Approximate values: calculated results with some random noise added.

Approximate HSE06 hybrid DFT | Br as an interstitial at the interface of GaP on Si(001) (1.69×10¹⁴ per cm²) | energy relative to the main interface site (as an interstitial, in the interior of GaP) | 0.49 eV
For the transition level below conduction band (-1/-2) of Mg on Ga's site next to interstitial F in wurtzite GaN (P63mc) (remark: Mg_Ga–F_i can rearrange into a lower defect), approximate HSE06 hybrid DFT yields about 2.0 eV.
The table lists the approximate HSE06 hybrid DFT binding energy (positive if they attract) (Fermi level at the valence band's top) for the Al_Si–H_i complex in ZrSiO4 (I4_1/amd) as 0.06 eV.
With approximate HSE06 hybrid DFT, the migration barrier (within the (0 0 1) plane) for the oxygen–vacancy pair moving on the nitrogen sublattice in hexagonal BN (P6_3/mmc, q=+2) (remark: The guest and the vacancy have formal charges of one sign, so they may repel, and be kept together only by the definition; At the highest saddle the closed shell isn't the lowest electronic state) is 5.84 eV.
